Estimated by a model fitted to DFT

formula	case	theory	binding energy (positive if they attract) (Fermi level at the host's own trapped hole's level) [eV]
β-Ga2O3	Cl occupying one O site next to one Y atom in place of a host Ga atom	ML-estimated HSE06	-0.15